Predictions of a model fitted to DFT for known or invented materials (not calculations):

Calculations on Mg4Se3Te in Pm-3m with ML-DFT-r2SCAN yield a G-modulus of 43.6 GPa.
With ML-r2SCAN+rVV10 with HSE06 band edges, we obtain for Re(0001) on BN(0001) (layered boron nitride structure) an n-type SBH of 2.82 eV.
Calculations on amorphous Zr0.9Hf0.1O1.71N0.19 on SiGe with ML-r2SCAN with hybrid band edges (remark: a learned potential made the glass; this method failed a lab check) yield a conduction band discontinuity (insulator minus the semiconductor) of 1.30 eV.
With ML-DFT-r2SCAN, we obtain for CoRh9Ir2 in P4/mmm an intraband plasma frequency of 5.42 eV.